About these data: all values are estimated by a machine-learned model of the named method and are neither calculated nor measured. Some random noise has been added.

[estimated HSE06] The binding energy (neutral pair relative to its separate neutral parts, positive if bound) for a complex of In occupying one Si site and Mn at an interstitial site at nearest-neighbour separation in β-Si3N4 is 4.8 eV.
System: the Sc_Ti substitutional defect and Te on the O sublattice in adjacent positions in the TiO2 (I41/amd) lattice (remark: all defects neutral); functional: estimated HSE06; defect-pair binding energy: 0.8 eV.
Note on the Ag interstitial immediately neighbouring the Ni_i defect in TiO2 (I41/amd): binding energy (energy released when two neutral defects form a neutral pair) with estimated HSE06 is about 0.1 eV.
In estimated HSE06, the pair binding energy associated with substitutional Re on the W site adjacent to N substituting for Se in monolayer WSe2 (remark: all defects neutral) is 1.2 eV.
The estimated HSE06 functional places the binding energy (neutral pair relative to its separate neutral parts, positive if bound) for InGaAs2 containing the Pd_i defect and a single O atom replacing As as nearest neighbours at 0.91 eV.
System: a defect pair in ZrSiO4 with a single Li atom replacing Si next to substitutional Zn on the Zr site; functional: estimated HSE06; neutral binding energy (referenced to the two isolated neutral defects, positive if pairing is favoured): -0.1 eV.
With exchange and correlation described by estimated HSE06, the pairwise binding energy for Ag occupying one Zr site with one Mn atom in place of a host Hf atom as its nearest neighbour in HfZrO4 (remark: all defects neutral) is 1.05 eV.
For one Co atom in an interstitial position next to an interstitial B atom in Si2N2O (Cmc21), the pair binding energy (energy of the isolated neutral defects minus that of the neutral pair) expected from estimated HSE06 is 3.60 eV.
Next is In on the Al sublattice and the Co_i defect in adjacent positions in the α-Al2O3 lattice, where estimated HSE06 puts the pair stabilization energy (energy saved by combining two neutral defects into a neutral complex) at 1.1 eV.
System: the first-neighbour pair formed by the Sn-on-Al substitution and an interstitial Li atom in AlAs (F-43m); functional: estimated HSE06; pair stabilization energy (energy saved by combining two neutral defects into a neutral complex): 0.38 eV.
If estimated HSE06 is used for the nearest-neighbour pair of the C_O substitutional defect and the Zn_i defect in CeO2 (Fm-3m), the resulting neutral binding energy (referenced to the two isolated neutral defects, positive if pairing is favoured) is 2.3 eV.
